{"formula": "non-crystalline As₄₉Se₃₃Te₁₈", "xc": "ML-r²SCAN+rVV10", "remark": "a learned potential made the glass", "formation energy [eV/atom]": 0.04}